Approximate values from a learned model for materials that may not exist (not calculations):

[ML-DFT (r2SCAN)] amorphous Mo77Pt23 (remark: a learned potential made the glass): dens. = 12.24 g/cc